Learned estimates of DFT results for materials that may not exist (not calculations).

RhSb/AlGaAs₂(110) Schottky junction
functional: ML-r²SCAN
interface energy: 0.74 J/m²

WSi2 on CdSe(10-10)
functional: ML-r²SCAN
interface energy: 1.98 J/m²

Ca₅Ag₃/H-terminated diamond(110) Schottky junction
functional: ML-r²SCAN
interface energy: -0.32 J/m²

NbO on ZnS(001)
functional: ML-r²SCAN
interface energy: -1.00 J/m²

VSi2 on c-BN(001)
functional: ML-r²SCAN
interface energy: 4.16 J/m²

V₃Si/H-terminated diamond(001) Schottky junction
functional: ML-r²SCAN
interface energy: 2.56 J/m²

Au/GaP(001) Schottky junction
functional: ML-r²SCAN
interface energy: 0.66 J/m²

Sc5Si3 on AlSb(110)
functional: ML-r²SCAN
interface energy: 0.38 J/m²

InBi/α-Ga₂O₃(0001) Schottky junction
functional: ML-r²SCAN
interface energy: 0.99 J/m²

MgGa₂/Si(111) Schottky junction
functional: ML-r²SCAN
interface energy: 0.65 J/m²

TiSi₂/GaN(101̄0) Schottky junction
functional: ML-r²SCAN
interface energy: 1.19 J/m²

PdAs₂/AlAs(001) Schottky junction
functional: ML-r²SCAN
interface energy: 1.03 J/m²

Ta₃B₄/CdSe(101̄0) Schottky junction
functional: ML-r²SCAN
interface energy: 1.55 J/m²

Rh2P on ZnTe(001)
functional: ML-r²SCAN
interface energy: 1.13 J/m²

ScAg/GaN(0001) Schottky junction
functional: ML-r²SCAN
interface energy: -0.60 J/m²

W₂B/Si(001) Schottky junction
functional: ML-r²SCAN
interface energy: 1.72 J/m²